At the ML-rev-vdW-DF2 level, Ni9Re9V2Ti2Hf2 (P2_1/m) shows an estimated band gap of 0.00 eV.

At the ML-r2SCAN+rVV10 level, the Nb2CSe2 bilayer (remark: this method failed a lab check) shows a work of separation of 0.386 J/m².